Machine-learning estimates, not calculations

Q: What does ML-predicted HSE06 give for substitutional Be on the Zr sublattice next to an extra, interstitial Fe atom in baddeleyite (ZrO2) (remark: shallow levels aren't counted)?
A: The +3/+1 charge-state transition energy above the VBM is 0.73 eV.

Q: What does surrogate HSE06 give for a nearest-neighbor pair of a Zr_Al substitution and W replacing an Al atom in θ-Al2O3?
A: The fixed-charge binding energy (q = -1) is 1.22 eV.

Q: What does ML-estimated HSE06 give for the Ge_Y substitutional defect and the Mg-on-Y substitution on neighbouring sites in cubic Y2O3 (space group Ia-3)?
A: The binding energy of the -2 complex is -0.01 eV.

Task: estimate the surrogate HSE06 result for the Sr_Si-Zr_Si complex in alpha-quartz SiO2 (space group P3221) (remark: shallow levels aren't counted).
Answer: transition level above valence band (0/-1) 2.94 eV

Task: estimate the surrogate HSE06 result for Zn substituting for Ge and Te occupying one Ge site on neighbouring sites in germanium.
Answer: binding energy for all-neutral constituents 2.95 eV

Task: estimate the estimated HSE06 result for the N_O-Sc_Hf pair in monoclinic HfO2 (space group P21/c).
Answer: pair binding energy for a Fermi level at the host's own trapped hole's level 1.22 eV

Task: estimate the surrogate HSE06 result for a single Sr atom replacing W paired with one F atom in place of a host S atom at nearest-neighbour distance in bulk 2H-WS2.
Answer: binding energy of the pair in charge state +1 1.8 eV

Task: estimate the ML-estimated HSE06 result for mobile interstitial Sn with charge +4 in Sc2O3 (bixbyite).
Answer: migration barrier 2.16 eV

Q: What does ML-estimated HSE06 give for Ga on the B sublattice adjacent to Re substituting for B in h-BN (space group P63/mmc) (remark: shallow levels aren't counted)?
A: The transition level above valence band (0/-1) is 4.45 eV.

Task: estimate the ML-predicted HSE06 result for substitutional Cl on the O sublattice next to Ti substituting for Zn in wurtzite ZnO.
Answer: binding energy for E_F pinned at the conduction band's bottom -0.77 eV

Q: What does estimated HSE06 give for Ge substituting for Zr and a single Ge atom replacing Hf side by side in HfZrO4 (space group Pc) (an ordered alloy)?
A: The energy gain upon Ge_Hf(0) + Ge_Zr(+1) → Ge_Hf–Ge_Zr(+1) is 0.39 eV.

Q: What does ML-predicted HSE06 give for silver replacing a gallium atom paired with substitutional lutetium on the gallium sublattice in wurtzite GaN?
A: The energy lowering upon pairing, Ag_Ga(-1) + Lu_Ga(0) → Ag_Ga–Lu_Ga(-1) is 0.12 eV.

Task: estimate the ML-HSE06 result for the Ge_Si-N_Si pair in β-Si3N4 (space group P63/m) (remark: shallow levels aren't counted).
Answer: ε(+1/0) above the valence band maximum 1.31 eV

Task: estimate the ML-predicted HSE06 result for interstitial Co next to interstitial Na in silicon (remark: shallow levels aren't counted).
Answer: +2/+1 level, VBM-referenced 0.71 eV

Q: What does ML-estimated HSE06 give for Ti hopping via vacancies in BeO (space group P63mc) (wurtzite, on Be's site, paired with a vacancy of Be, charge -2)?
A: The migration barrier is 2.28 eV.

Task: estimate the surrogate r2SCAN result for N migration by the interstitial mechanism in AlAs (space group F-43m) (zinc-blende, charge +1).
Answer: rate-limiting migration barrier 1.62 eV

Task: estimate the ML-predicted HSE06 result for the first-neighbour pair formed by W at a site normally held by Mo and the K interstitial in bulk 2H-MoS2.
Answer: binding energy, neutral complex from neutral partners -0.07 eV

Q: What does estimated HSE06 give for the F_N-Mo_Si pair in sinoite (Si2N2O)?
A: The energy released by the reaction F_N(-1) + Mo_Si(-1) → F_N–Mo_Si(-2) is 1.63 eV.

Task: estimate the ML-predicted HSE06 result for a complex of As on the N site and Li in place of one Al atom in wurtzite AlN (space group P63mc) (remark: shallow levels aren't counted).
Answer: position of the +1/0 level above the VBM 1.93 eV

Q: What does surrogate r2SCAN give for Bi migration by the vacancy mechanism in TaN (space group P-6m2) (WC-type, on N's site, paired with a vacancy of N)?
A: The migration enthalpy is 4.62 eV.

Q: What does surrogate HSE06 give for N substituting for P immediately neighbouring Re occupying one Ga site in zinc-blende GaP (space group F-43m)?
A: The energy released by the reaction N_P(0) + Re_Ga(-1) → N_P–Re_Ga(-1) is 0.39 eV.

Task: estimate the ML-predicted HSE06 result for the Co interstitial in charge state +2 in Cu2O (cuprite).
Answer: migration energy 0.56 eV

Q: What does ML-predicted HSE06 give for substitutional Mg on the C site and the O_i defect side by side in C (space group Fd-3m)?
A: The pair binding energy (Mg_C(+1) + O_i(0) → Mg_C–O_i(+1)) is 3.89 eV.

Q: What does ML-predicted HSE06 give for La on Zn's site next to W on Zn's site in zinc-blende ZnSe (space group F-43m)?
A: The binding energy when E_F lies at mid-gap is -0.13 eV.